Learned estimates of DFT results for possibly hypothetical materials:

formula, functional, remark, result
Sn(100)–1L-BiOBr interface, ML-r²SCAN+rVV10 with HSE06 band edges, this method failed a lab check, n-type SBH -0.3 eV
HfSn contact on 3C-SiC(001), ML-DFT (r2SCAN), -, γ_int 1.6 J/m²